Learned estimates of DFT results (not simulated directly)

SrCa2VF8 (P-1) / ML-r²SCAN+U shifted to the HSE06 gap / α at 589 nm (direct transitions only) 0.0 per μm
C<sub>8</sub>H<sub>8</sub>ClN<sub>3</sub>O<sub>2</sub>S (P-1) / ML-r²SCAN+rVV10 shifted to the HSE06 gap / refractive index n (λ = 589 nm) 1.85
Ba<sub>2</sub>MgCu<sub>3</sub>As<sub>4</sub> (P-4m2) / ML-r²SCAN / imaginary part of the interband dielectric function at 1.5 eV 3.54
BiWMoP2 (No. 119) / ML-r²SCAN / D(E<sub>F</sub>) with spin-orbit interaction 0.493 per eV per atom
HgCd<sub>2</sub>Te<sub>2</sub>Se (Cmc2<sub>1</sub>), Yb substituting for Cd / ML-HSE06 (remark: further charges may be stable) / transition level ε(+/0) measured down from the CBM 0.60 eV
SiAsSbP glass (atomic ratio Si:As:Sb:P = 41:8:41:10) / ML-r²SCAN+rVV10 (remark: a learned potential made the glass) / mean coordination 3.7
Pr<sub>2</sub>C<sub>2</sub>Te (C2/c) / ML-r²SCAN / σ<sub>abs</sub>/V for a small spherical nanoparticle in water at λ = 700–1350 nm 9.4 μm²/μm³
C<sub>10</sub>H<sub>8</sub>CdN<sub>2</sub>O<sub>4</sub>Se (P-42<sub>1</sub>m) / ML-r²SCAN+rVV10 / basal-plane hole effective mass 5.2 m_e
Sc<sub>3</sub>Pt<sub>2</sub>Ga (P4/mmm) / ML-r²SCAN / σ<sub>abs</sub>/V for a small spherical nanoparticle in water at λ = 700–1350 nm 5.69 μm²/μm³
Sr2Cu2Ag7Pt (P4/mbm) / ML-r²SCAN / opaque-surface solar absorptance α<sub>sol</sub> 32.0 %
Mg<sub>2</sub>Mn<sub>3</sub>O<sub>8</sub> (C2/m) / ML-r²SCAN+U shifted to the HSE06 gap / birefringence Δn at 589 nm 0.214
PrCrTeO6 (No. 163) / ML-r²SCAN+U (remark: 4f moments left out) / maximum local moment m<sub>max</sub> 2.44 μ_B